{"formula": "β-Al1.25Ga0.75O3/β-Al1.25In0.5Ga0.25O3 on β-Ga2O3(010)", "xc": "an ML model of a dielectric-dependent hybrid+SOC", "remark": "this method failed a lab check", "hole barrier from the first layer into the second [eV]": 0.09}
{"formula": "junction between SrZrxTi1−xO3 (x = 0.25) and KTaxNb1−xO3 (x = 0.25) on SrZr0.5Sn0.5O3(001)", "xc": "an ML model of a dielectric-dependent hybrid+SOC", "remark": "this method failed a lab check", "hole barrier from the first layer into the second [eV]": -0.06}
{"formula": "junction between SrSnO3 and BaZrxTi1−xO3 (x = 0.5) on NdScO3(001)", "xc": "an ML model of a dielectric-dependent hybrid+SOC", "remark": "this method failed a lab check", "hole barrier from the first layer into the second [eV]": -0.56}
{"formula": "junction between β-(AlxGa1−x)2O3 (x = 0.375) and β-Al1.25In0.5Ga0.25O3 on β-Ga2O3(−201)", "xc": "an ML model of a dielectric-dependent hybrid+SOC", "remark": "this method failed a lab check", "hole barrier from the first layer into the second [eV]": -0.22}
{"formula": "junction between β-(InxGa1−x)2O3 (x = 0.125) and β-Al0.75In0.5Ga0.75O3 on β-Al0.75Ga1.25O3(−201)", "xc": "an ML model of a dielectric-dependent hybrid+SOC", "remark": "this method failed a lab check", "hole barrier from the first layer into the second [eV]": -0.16}
{"formula": "junction between LaAlxSc1−xO3 (x = 0.25) and KxAg1−xNbO3 (x = 0.5) on LaInO3(001)", "xc": "an ML model of a dielectric-dependent hybrid+SOC", "remark": "this method failed a lab check", "hole barrier from the first layer into the second [eV]": -0.44}
{"formula": "junction between β-(AlxGa1−x)2O3 (x = 0.75) and β-Al1.25In0.25Ga0.5O3 on β-In0.25Ga1.75O3(001)", "xc": "an ML model of a dielectric-dependent hybrid+SOC", "remark": "this method failed a lab check", "hole barrier from the first layer into the second [eV]": -0.04}
{"formula": "β-Al0.5In0.25Ga1.25O3/β-Al1.5In0.25Ga0.25O3 on β-Ga2O3(010)", "xc": "an ML model of a dielectric-dependent hybrid+SOC", "remark": "this method failed a lab check", "hole barrier from the first layer into the second [eV]": 0.29}
{"formula": "LaAl0.25In0.75O3/Sr0.5Pb0.5HfO3 on SrTiO3(001)", "xc": "an ML model of a dielectric-dependent hybrid+SOC", "remark": "this method failed a lab check", "hole barrier from the first layer into the second [eV]": -0.51}
{"formula": "junction between LaAlxLu1−xO3 (x = 0.5) and SrZrxSn1−xO3 (x = 0.25) on KTaO3(001)", "xc": "an ML model of a dielectric-dependent hybrid+SOC", "remark": "this method failed a lab check", "hole barrier from the first layer into the second [eV]": 0.94}
{"formula": "junction between Ba0.5Sr0.5Sn0.25Ge0.75O3 and KNbO3 on GdInO3(001)", "xc": "an ML model of a dielectric-dependent hybrid+SOC", "remark": "this method failed a lab check", "hole barrier from the first layer into the second [eV]": 0.08}
{"formula": "junction between β-Al0.5In0.25Ga1.25O3 and β-AlGaO3 on β-Al0.75Ga1.25O3(−201)", "xc": "an ML model of a dielectric-dependent hybrid+SOC", "remark": "this method failed a lab check", "hole barrier from the first layer into the second [eV]": 0.42}
{"formula": "KTa0.75Nb0.25O3/Ba0.5Sr0.5TiO3 on KTaO3(001)", "xc": "an ML model of a dielectric-dependent hybrid+SOC", "remark": "this method failed a lab check", "hole barrier from the first layer into the second [eV]": -0.35}
{"formula": "junction between SrxCa1−xTiO3 (x = 0.5) and Sr0.5Pb0.5Hf0.5Ti0.5O3 on KTa0.75Sb0.25O3(001)", "xc": "an ML model of a dielectric-dependent hybrid+SOC", "remark": "this method failed a lab check", "hole barrier from the first layer into the second [eV]": -0.76}
{"formula": "junction between CaxPb1−xSnO3 (x = 0.5) and SrTixGe1−xO3 (x = 0.75) on AgNbO3(001)", "xc": "an ML model of a dielectric-dependent hybrid+SOC", "remark": "this method failed a lab check", "hole barrier from the first layer into the second [eV]": 0.63}
{"formula": "junction between β-Al1.25In0.25Ga0.5O3 and β-Al0.75In0.5Ga0.75O3 on β-AlIn0.25Ga0.75O3(−201)", "xc": "an ML model of a dielectric-dependent hybrid+SOC", "remark": "this method failed a lab check", "hole barrier from the first layer into the second [eV]": -0.45}
{"formula": "junction between β-(AlxGa1−x)2O3 (x = 0.375) and β-Al0.25In0.25Ga1.5O3 on β-AlGaO3(001)", "xc": "an ML model of a dielectric-dependent hybrid+SOC", "remark": "this method failed a lab check", "hole barrier from the first layer into the second [eV]": -0.13}
{"formula": "junction between LaxY1−xGaO3 (x = 0.5) and BiAlO3 on SrTiO3(001)", "xc": "an ML model of a dielectric-dependent hybrid+SOC", "remark": "this method failed a lab check", "hole barrier from the first layer into the second [eV]": -0.80}
{"formula": "junction between KTaxSb1−xO3 (x = 0.5) and Sr0.5Pb0.5Sn0.25Ti0.75O3 on La0.5Bi0.5ScO3(001)", "xc": "an ML model of a dielectric-dependent hybrid+SOC", "remark": "this method failed a lab check", "hole barrier from the first layer into the second [eV]": -1.16}
{"formula": "junction between SrHfO3 and LaAlxY1−xO3 (x = 0.5) on PbZrO3(001)", "xc": "an ML model of a dielectric-dependent hybrid+SOC", "remark": "this method failed a lab check", "hole barrier from the first layer into the second [eV]": -0.49}
{"formula": "junction between KTaxSb1−xO3 (x = 0.25) and SrxCa1−xTiO3 (x = 0.5) on LaScO3(001)", "xc": "an ML model of a dielectric-dependent hybrid+SOC", "remark": "this method failed a lab check", "hole barrier from the first layer into the second [eV]": -0.64}
{"formula": "junction between β-(AlxGa1−x)2O3 (x = 0.25) and β-Al0.5In0.25Ga1.25O3 on β-In0.25Ga1.75O3(010)", "xc": "an ML model of a dielectric-dependent hybrid+SOC", "remark": "this method failed a lab check", "hole barrier from the first layer into the second [eV]": 0.00}
{"formula": "β-AlIn0.25Sc0.75O3/β-Ga2O3 on β-Al0.5Ga1.5O3(001)", "xc": "an ML model of a dielectric-dependent hybrid+SOC", "remark": "this method failed a lab check", "hole barrier from the first layer into the second [eV]": -0.13}
{"formula": "junction between LaAlxLu1−xO3 (x = 0.25) and KTaO3 on YAlO3(001)", "xc": "an ML model of a dielectric-dependent hybrid+SOC", "remark": "this method failed a lab check", "hole barrier from the first layer into the second [eV]": 0.82}
{"formula": "BaZrO3/SrSnO3 on SrHf0.75Ti0.25O3(001)", "xc": "an ML model of a dielectric-dependent hybrid+SOC", "remark": "this method failed a lab check", "hole barrier from the first layer into the second [eV]": 0.27}
{"formula": "junction between β-(AlxGa1−x)2O3 (x = 0.75) and β-Ga2O3 on β-Ga2O3(−201)", "xc": "an ML model of a dielectric-dependent hybrid+SOC", "remark": "this method failed a lab check", "hole barrier from the first layer into the second [eV]": -0.35}
{"formula": "β-Al0.75In0.25GaO3/β-Al0.75Ga1.25O3 on β-Al1.5In0.25Ga0.25O3(001)", "xc": "an ML model of a dielectric-dependent hybrid+SOC", "remark": "this method failed a lab check", "hole barrier from the first layer into the second [eV]": 0.06}
{"formula": "junction between AgNbO3 and PbZrxSn1−xO3 (x = 0.5) on SrTiO3(001)", "xc": "an ML model of a dielectric-dependent hybrid+SOC", "remark": "this method failed a lab check", "hole barrier from the first layer into the second [eV]": 0.16}
{"formula": "junction between BaxSr1−xZrO3 (x = 0.5) and BaSnO3 on SrHfO3(001)", "xc": "an ML model of a dielectric-dependent hybrid+SOC", "remark": "this method failed a lab check", "hole barrier from the first layer into the second [eV]": 0.05}
{"formula": "β-In0.25Ga1.75O3/β-AlGaO3 on β-Al0.5Ga1.5O3(001)", "xc": "an ML model of a dielectric-dependent hybrid+SOC", "remark": "this method failed a lab check", "hole barrier from the first layer into the second [eV]": 0.15}
{"formula": "junction between LaScO3 and LaxY1−xScO3 (x = 0.5) on SrTiO3(001)", "xc": "an ML model of a dielectric-dependent hybrid+SOC", "remark": "this method failed a lab check", "hole barrier from the first layer into the second [eV]": 0.01}
{"formula": "Sr0.5Pb0.5Zr0.25Sn0.75O3/KTaO3 on PbHfO3(001)", "xc": "an ML model of a dielectric-dependent hybrid+SOC", "remark": "this method failed a lab check", "hole barrier from the first layer into the second [eV]": 0.42}